According to ML-r2SCAN meta-GGA, orthorhombic LaTi₄Co (#51) has a lowest-energy plasmon of 12.8 eV.

At the ML-r2SCAN meta-GGA level, orthorhombic Sr₃Ga₂ (#65) shows a lowest-energy plasmon of 10.0 eV.

At the ML-r2SCAN meta-GGA level, tetragonal Ca₄MgAg₃ (#123) shows a lowest-energy plasmon of 9.5 eV.

At the ML-r2SCAN meta-GGA level, tetragonal Hf₄CuSi (#124) shows a lowest-energy plasmon of 17.4 eV.

According to ML-r2SCAN meta-GGA, monoclinic La₃Pd₂ (#12) has a lowest-energy plasmon of 10.7 eV.

At the ML-r2SCAN meta-GGA level, rhombohedral Sr₈RuAu₄ (#166) shows a lowest-energy plasmon of 7.1 eV.

According to ML-r2SCAN meta-GGA, tetragonal ScSiGe₂Pd₈Rh (#123) has a lowest-energy plasmon of 14.3 eV.

At the ML-r2SCAN meta-GGA level, hexagonal Zr₂Al₃Zn (#186) shows a lowest-energy plasmon of 16.1 eV.

At the ML-r2SCAN meta-GGA level, monoclinic Rb₂Ca₁₈Te₃ (#10) shows a lowest-energy plasmon of 6.1 eV.

At the ML-r2SCAN meta-GGA level, hexagonal Mn₄ZnN₂P (#187) shows a lowest-energy plasmon of 15.7 eV.

At the ML-r2SCAN+U level, cubic Ba₂NiPaO₆ (#225) shows a lowest-energy plasmon of 1.9 eV.

At the ML-r2SCAN meta-GGA level, tetragonal La₄Sc₆Ag₅Sn₅Rh₂₀ (#123) shows a lowest-energy plasmon of 11.9 eV.